ML estimates (not calculations)

| Formula | Symmetry | Case | Theory | Remark | Result |
|---|---|---|---|---|---|
| SZr | P6̄m2, hexagonal | - | ML-r2SCAN, quasi-harmonic to first order | - | average linear CTE at room temperature (r2SCAN) 7.4 ppm/K |
| Al₁₆C₈S₇Se | P4/n, tetragonal | - | ML-HSE | - | estimated band-gap energy 2.13 eV |
| AlAsCoZr | I4̄m2, tetragonal | - | ML-r²SCAN | - | heat of formation -0.59 eV/atom |
| InNp₂Te | Cmcm, orthorhombic | neutral vacancy on the In sublattice (V_{In}), In-rich | ML-r2SCAN+rVV10 | - | energy of formation 2.13 eV |
| Ag₃Cl₆Y | R3̄, rhombohedral | - | ML-r2SCAN+rVV10 | - | heat of formation -1.47 eV/atom |
| rock-salt MgO(100)/L12 NbRh₃(110) interface | - | - | ML-r2SCAN+rVV10 | this method failed a lab check | work of separation per unit area 1.50 J/m² |
| Cd₂GeS₄ | Pnma, orthorhombic | interstitial Ge (Geᵢ) | ML-r2SCAN with HSE06 band edges | further charges may be stable | (0/1−) defect level above the top of the valence band 2.24 eV |
| Cu₂La₂O₅ | C2/m, monoclinic | - | ML-r²SCAN | - | isotopically pure average lattice thermal conductivity at room temperature (r2SCAN, BTE) 4.9 W m-1 K-1 |
| amorphous Si₂₃P₂₁Ge₇Se₄₉ | - | - | ML-r2SCAN+rVV10 | a learned potential made the glass | energy of formation -0.22 eV/atom |
| Zr2Ta3Ti4N9 | C2221 | neutral N vacancy, N-rich | ML-r²SCAN | - | energy of formation 2.37 eV |
| rock-salt LiI(100)/orthorhombic Bi₂S₃(100) interface | - | - | ML-r2SCAN+rVV10 | this method failed a lab check | work of separation per unit area 0.27 J/m² |
| MgN₄SiSnZn | Cm, monoclinic | - | ML-r2SCAN, without spin-orbit coupling, over all directions | - | electron effective mass m* 0.268 m0 |
| HgSe₂Sr | P6₃/mmc, hexagonal | - | ML-r2SCAN+rVV10 | - | electron effective mass m* 0.29 m0 |
| face-centered cubic Rh | - | dilute-limit Ge incorporation | ML-r²SCAN | - | ΔH_sol (elemental solute reference) -0.80 eV |
| GaZr₃ | I4/mmm, tetragonal | (100) facet | ML-GGA-PBEsol | - | work function 3.83 eV |
| crystalline TaAlC₂/HfO₂ stack, with 2 O/nm² at the interface | - | - | ML-r²SCAN | a learned potential made the glass | work of adhesion W_ad for rigid separation 3.40 J/m² |
| Li2La2TeSe3 | C2 | Te vacancy | ML-r2SCAN+rVV10 with HSE06 band edges | further charges may be stable | (0/1−) defect level above the top of the valence band 2.37 eV |
| AgHfTa | Pnma, orthorhombic | - | ML-r²SCAN | - | shear modulus of elasticity 51 GPa |
| Ca₂Ga₇Rh | P4̄m2, tetragonal | - | ML-r²SCAN | - | plasma frequency ω_p 4.78 eV |
| amorphous SiO2/HfO2 with an oxide layer of 75% Sn and 25% Eu | - | - | ML-r²SCAN | a learned potential made the glass; this method failed a lab check; the HfO2 is largely crystalline | threshold voltage shift -0.118 V |
| amorphous B₇₁C₁₀H₁₅N₄ (density 2.634 g/cm³) | - | - | ML-r²SCAN | a learned potential made the glass | dielectric constant κ (static) 14.6 |
| amorphous Sb₆₉Se₁₆Te₁₅ | - | - | ML-r2SCAN+rVV10 | a learned potential made the glass | density 5.95 g/cc |
| Nb₃Cd/HfO₂ stack | - | - | ML-r²SCAN | a learned potential made the glass | work of adhesion W_ad for rigid separation 1.52 J/m² |
| B₈Cu₄Ti₅ | Immm, orthorhombic | - | ML-r2SCAN, quasi-harmonic to first order | - | average linear CTE at room temperature (r2SCAN) 7.6 ppm/K |
| interface between NbRh and InAs(001) | - | - | ML-r2SCAN with HSE06 band edges | this method failed a lab check | Schottky barrier Φ_n -0.35 eV |
| Ag₆YZr | Pmm2, orthorhombic | (111) facet | ML-r²SCAN | - | specific surface energy 1.21 J/m² |
| amorphous 50SiO₂–43.6SrO–6.4Y₂O₃ (mol%) | - | - | ML-HSE | a learned potential made the glass | estimated band gap including tail states 5.35 eV |
| C₂Hf₃O | Imma, orthorhombic | - | ML-r²SCAN | - | incompressibility 241 GPa |
| BiPdSnSr | Immm, orthorhombic | - | ML-r2SCAN+rVV10 | - | estimated band-gap energy 0.00 eV |
| AgCa₂O₈S₂Sc₅ | P1, triclinic | - | ML-r2SCAN and r2SCAN+rVV10 | - | ε_inf 4.96 |
| Br₅Ge₂Li | C2/m, monoclinic | - | ML-r²SCAN | - | high-frequency dielectric constant ε_∞ (r2SCAN) 5.13 |
| MoSe₄W | P6̄m2, hexagonal | Fe dopant on a W site (Fe_{W}) | ML-HSE | further charges may be stable | (1+/0) defect level above the top of the valence band 0.15 eV |